These calculated values have been blurred a little, so none is exact

| Formula | System | Functional | Remark | Ε(+1/0) − E_V [eV] |
|---|---|---|---|---|
| Hf0.5Zr0.5O2 in hafnia's polar orthorhombic form, with Hf and Zr in alternate (001) planes | Al_Zr substitutional defect with the Y-on-Hf substitution as its nearest neighbour | approximate HSE06 | the host may rearrange around Al_Zr–Y_Hf(+1) | 0.97 |